Machine-learning estimates, not calculations

CuAu(101) on ThO2(111) (fluorite structure) by ML-predicted r2SCAN+rVV10 (remark: this method failed a lab check: a work of adhesion's change between two substrates) → separation work 0.8 J m-2
P-6m2 tungsten mononitride (0001) with a P6₃mc Ru₇B₃(10-10) overlayer by ML-predicted r2SCAN+rVV10 → ideal work of separation (W_sep) 6.3 J m-2
Pa-3 ruthenium diselenide (100) with a Pnma strontium stannate (010) overlayer by ML-predicted r2SCAN+rVV10 → ideal work of separation (W_sep) 1.4 J m-2
Fd-3m carbon(111) with a R-3m KLaTe₂(10-11) overlayer by ML-predicted r2SCAN+rVV10 → ideal work of separation (W_sep) 1.8 J m-2
P6₃mc aluminum nitride (10-10) with an I4/mmm titanium trialuminide (101) overlayer by ML-predicted r2SCAN+rVV10 (remark: this method failed a lab check: work of separation) → ideal work of separation (W_sep) 2.2 J m-2
P63/mmc NbSe2(0001) on Fd-3m YNi2(111) by ML-predicted r2SCAN+rVV10 → ideal work of separation (W_sep) 2.6 J m-2
C2/m Pt₃Si(11-1) with an Im-3m tantalum(100) overlayer by ML-predicted r2SCAN+rVV10 → ideal work of separation (W_sep) 4.9 J m-2
Fm-3m sodium chloride (100) with a P-6m2 tungsten mononitride (10-10) overlayer by ML-predicted r2SCAN+rVV10 (remark: this method failed a lab check: work of separation) → ideal work of separation (W_sep) 0.2 J m-2
P4/mmm TaRu(101) with a P6₃/mmc Ti₂InN(10-10) overlayer by ML-predicted r2SCAN+rVV10 → ideal work of separation (W_sep) 2.2 J m-2
P-3m1 silicon ditelluride (01-11) with a Pnma Ir₂Si(001) overlayer by ML-predicted r2SCAN+rVV10 → ideal work of separation (W_sep) 2.4 J m-2
R-3m strontium nitride bromide (0001) with a Cmcm tantalum(V) nitride (001) overlayer by ML-predicted r2SCAN+rVV10 → ideal work of separation (W_sep) 0.4 J m-2
cerium(111)/potassium chloride (001) (rock salt structure) interface by ML-predicted r2SCAN+rVV10 (remark: this method failed a lab check: a work of adhesion's change between two substrates) → separation work 0.5 J m-2
P6₃/mmc zinc(0001) with an I4/mmm diplatinum silicide (101) overlayer by ML-predicted r2SCAN+rVV10 → ideal work of separation (W_sep) 2.2 J m-2
aluminum(001)/niobium carbide (110) (rock salt structure) interface by ML-predicted r2SCAN+rVV10 (remark: this method has passed no lab check, and failed one on pairs that react) → separation work 3.4 J m-2
C2/c zinc metasilicate (100) with a Fm-3m sodium telluride (111) overlayer by ML-predicted r2SCAN+rVV10 → ideal work of separation (W_sep) 1.5 J m-2
Pnma platinum silicide (100) with a P4/nmm TaMoN(001) overlayer by ML-predicted r2SCAN+rVV10 → ideal work of separation (W_sep) 2.1 J m-2